ML estimates for possibly hypothetical materials (not simulated directly):

| formula | symmetry | case | functional | remark | result |
|---|---|---|---|---|---|
| triclinic C$_{14}$H$_{15}$N$_{3}$ | P-1, no. 2 | - | ML-r2SCAN+rVV10 | - | effective mass of electrons 5.6 m_e |
| tetragonal RbAg$_{2}$SbSe$_{4}$ | I-42m, no. 121 | - | ML-r2SCAN+rVV10 | - | effective mass of electrons 0.235 m_e |
| monoclinic Ca$_{2}$CdPoTe$_{2}$ | C2/c, no. 15 | - | ML-r2SCAN | - | electronic dielectric permittivity ε$_{el}$ (r2SCAN meta-GGA) 7.25 |
| amorphous ZnGaInO$_{x}$ (Zn:Ga:In = 37:32:31) | - | - | ML-r2SCAN | a learned potential made the glass | static k value 13.6 |
| tetragonal NbAlGa$_{2}$SbRu$_{5}$ | P4/mmm, no. 123 | - | ML-r2SCAN | - | rigidity modulus 104 GPa |
| tetragonal BaMg$_{2}$Al$_{2}$O$_{6}$ | I4/mmm, no. 139 | Al-site vacancy (VAl) | ML-HSE06 | further charges may be stable | transition level ε(0/+1) measured from the VBM 0.56 eV |
| trigonal Mg$_{2}$ZnS$_{3}$ | P-3m1, no. 164 | - | ML-r2SCANh | - | ΔE$_{f}$ -1.38 eV/atom |
| monoclinic Ba$_{2}$TeMo$_{4}$RuO$_{18}$ | P2, no. 3 | K atom occupying a Ba lattice site (KBa), at the chemical potential limit most favorable to the defect | ML-r2SCAN with HSE06 band edges | further charges may be stable | defect formation energy E^f for a mid-gap Fermi level 0.34 eV |
| rhombohedral Sr$_{4}$Zn$_{2}$Si$_{3}$AgPt$_{2}$ | R3, no. 146 | - | ML-r2SCAN | - | plasma frequency ω$_{p}$ 2.88 eV |
| monoclinic Ni$_{3}$PdIr | C2/m, no. 12 | - | ML-r2SCAN | - | estimated band gap 0.00 eV |
| hexagonal Re$_{4}$TcC$_{3}$(11-20) slab | P6$_{3}$/mmc, no. 194 | - | ML-r2SCAN | - | workfunction 4.80 eV |
| rhombohedral AlTi$_{3}$N$_{4}$ | R3m, no. 160 | - | ML-r2SCAN | - | K$_{0}$ 267 GPa |